# Approximate values from a learned model for possibly hypothetical materials (not first-principles results)

At the ML-r2SCAN+U level, ScFe2WO7 [No. 2] shows a shear modulus of 74 GPa.

According to ML-r2SCAN, melt-quenched amorphous Fe64Zr23Ba13 (remark: a learned potential made the glass) has a density of 6.36 g/cm³.

According to ML-r2SCAN, TiPtAl14 [No. 65] has a predicted band gap of 0.00 eV.

At the ML-r2SCAN level, a neutral vacancy on the carbon sublattice (VC) in TiMoC2 [No. 166] (C-rich chemical potentials) shows a formation energy of -0.37 eV.

According to ML-r2SCAN on a learned potential's paths, Rb migration by the vacancy mechanism in RbHgF3 [Pm-3m] (charge: 1, path: the easiest) has a migration barrier of 0.95 eV.

According to ML-r2SCAN, Pr8AlZn7Pt8 [Imm2] has a formation energy of -0.94 eV/atom.

At the ML-r2SCAN+rVV10 level, amorphous Pb74Si26 oxide (remark: a learned potential made the glass) shows a formation energy of -1.85 eV/atom.

At the ML-r2SCAN+rVV10 with HSE06 band edges level, a Co(10-10) contact to monolayer SnO (remark: this method failed a lab check) shows an electron barrier of 1.78 eV.

At the ML-HSE06 with spin–orbit coupling level, In0.6875Ga0.3125As0.875Sb0.125/AlAs0.5Sb0.5 on InP(001) (remark: this method failed a lab check) shows an electron barrier from the first layer into the second of 0.98 eV.

According to ML-r2SCAN+rVV10, glassy (TeO2)0.8(SiO2)0.2 (remark: a learned potential made the glass) has a Young's modulus of 48.2 GPa.

According to ML-r2SCAN+rVV10, amorphous Mg32.4Hf12.6O49.4N5.5 (remark: a learned potential made the glass) has a formation energy of -2.96 eV/atom.

At the ML-r2SCAN level, Cs2RbFe2NiF15 [No. 2] shows a bulk modulus of 18.3 GPa.